Estimates, from a fitted model

For each compound: ML-estimated atomic volume [Å³]; ML-estimated formation enthalpy per atom [eV per atom]; ML-estimated incompressibility [GPa]; ML-estimated Debye temperature [kelvin]
AlC₁₈N₂F₁₅ is 12.59 -0.9 12.5 251
ReAlPd₄ is 14.34 -0.39 205 337
WTe₀.₁₂Se₁.₈₈ is 20.6 -0.59 52 230
SrPr₂MgO₅ is 14.09 -3.4 123 432
SrBVO₅ is 12.22 -2.8 86 471
B₁₆Cu₈Br₈GaO₄Se₈ is 20.2 -0.53 25.1 210
RbTeH₃SO₈ is 12.78 -1.4 27.9 285
CsCuI₃ is 39.7 -0.9 13.1 107
OsAl₀.₉Ga₀.₁ is 13.59 -0.41 251 403
B₀.₂Ga₀.₈N is 10.37 -0.76 217 677
LiScSiS₄ (Pnma) is 20.1 -1.5 50.1 368
Tl₂FeB₆C₅O is 11.32 -0.18 126 446
Ni5Si2SO12 is 10.51 -1.9 139 573
Na₁.₂₅Ag₀.₇₅SbSO₄F₃ is 14.29 -1.9 31.2 241
ZnNPt₂ (P4/mmm) is 12.93 -0.08 196 249
Pr₂Zn₃In₂₄Ga₂ is 24.6 -0.18 51 176